Approximate values from a learned model for known or invented materials (not first-principles results).

With ML-r²SCAN+rVV10 with HSE06 band edges, we obtain for LaNbO₄(010) grown on GaSb(110) a valence offset (film less substrate) of -3.95 eV.

Calculations on Ca₄Nd₂O(001) (I4/mmm) grown on K₂Se₃(100) with ML-r²SCAN+rVV10 with HSE06 band edges (remark: 4f levels left out) yield a valence offset (film less substrate) of 0.35 eV.

Calculations on rhombohedral LaAlO₃(101̄4) grown on Y₂Ti₂O₇(110) with ML-r²SCAN+rVV10 with HSE06 band edges yield a valence offset (film less substrate) of 0.22 eV.

With ML-r²SCAN+rVV10 with HSE06 band edges, we obtain for Fd-3m CoAl2O4(111) on R-3 Ba2LuSbO6(11-20) a valence offset (film less substrate) of 1.48 eV.

Calculations on BaF₂(111) grown on monoclinic Ga₂O₃(100) with ML-r²SCAN+rVV10 with HSE06 band edges yield a valence offset (film less substrate) of -2.08 eV.

Calculations on Pnma GeS(100) on Pnma PrScO3(100) with ML-r²SCAN+rVV10 with HSE06 band edges (remark: 4f levels left out) yield a valence offset (film less substrate) of 2.75 eV.

With ML-r²SCAN+rVV10 with HSE06 band edges, we obtain for Ga₂AsP(100) [zincblende (110)] grown on c-BN(110) a valence offset (film less substrate) of 2.29 eV.

With ML-r²SCAN+rVV10 with HSE06 band edges, we obtain for TiO₂(100) (P4₂/mnm) grown on YCuO₂(101̄0) a valence offset (film less substrate) of -1.55 eV.

With ML-r²SCAN+rVV10 with HSE06 band edges, we obtain for SnO(001) grown on CaCd₂As₂(0001) a valence offset (film less substrate) of -0.35 eV.

With ML-r²SCAN+rVV10 with HSE06 band edges, we obtain for Ba₂NF(0001) grown on GdTaO₄(010) (remark: 4f levels left out) a valence offset (film less substrate) of 4.25 eV.

With ML-r²SCAN+rVV10 with HSE06 band edges, we obtain for SrBi₂Ta₂O₉(100) grown on InP(100) a valence offset (film less substrate) of -2.20 eV.

With ML-r²SCAN+rVV10 with HSE06 band edges, we obtain for Cs₂PtC₂(101̄0) grown on AlN(112̄0) a valence offset (film less substrate) of 4.15 eV.

With ML-r²SCAN+rVV10 with HSE06 band edges, we obtain for tetragonal GeO₂(100) grown on PbF₄(001) a valence offset (film less substrate) of 1.59 eV.

With ML-r²SCAN+rVV10 with HSE06 band edges, we obtain for CdTe(110) grown on monoclinic BiVO₄(010) a valence offset (film less substrate) of 2.19 eV.

With ML-r²SCAN+rVV10 with HSE06 band edges, we obtain for ZnSnF₆(112̄0) grown on La₂Zr₂O₇(110) a valence offset (film less substrate) of -3.34 eV.

Calculations on YInO₃(112̄0) grown on Si₃Ge(110) [diamond structure (100)] with ML-r²SCAN+rVV10 with HSE06 band edges yield a valence offset (film less substrate) of -3.03 eV.

With ML-r²SCAN+rVV10 with HSE06 band edges, we obtain for Fm-3m LiF(100) on R-3m AgInO2(01-12) a valence offset (film less substrate) of -4.00 eV.

With ML-r²SCAN+rVV10 with HSE06 band edges, we obtain for Fdd2 PtF4(010) on P-3m1 SnSe2(0001) a valence offset (film less substrate) of -2.02 eV.

With ML-r²SCAN+rVV10 with HSE06 band edges, we obtain for ZnF₂(110) grown on zinc-blende CuH(110) a valence offset (film less substrate) of -4.23 eV.

With ML-r²SCAN+rVV10 with HSE06 band edges, we obtain for Cu₂HgSiTe₄(110) grown on Ba₂TiO₄(101̄) a valence offset (film less substrate) of 2.63 eV.

Calculations on Nb₂O₅(100) grown on trigonal Si₃N₄(101̄0) with ML-r²SCAN+rVV10 with HSE06 band edges yield a valence offset (film less substrate) of -1.88 eV.

Calculations on Fm-3m MgO(100) on I-42d CuInSe2(110) with ML-r²SCAN+rVV10 with HSE06 band edges yield a valence offset (film less substrate) of -1.66 eV.

Calculations on P4/nmm NdOCl(001) on Pmc21 AlGaN2(110) [wurtzite (10-10)] with ML-r²SCAN+rVV10 with HSE06 band edges (remark: 4f levels left out) yield a valence offset (film less substrate) of -1.50 eV.

With ML-r²SCAN+rVV10 with HSE06 band edges, we obtain for GeSe(100) grown on SnO₂(100), coincidence cell 2 a valence offset (film less substrate) of 3.24 eV.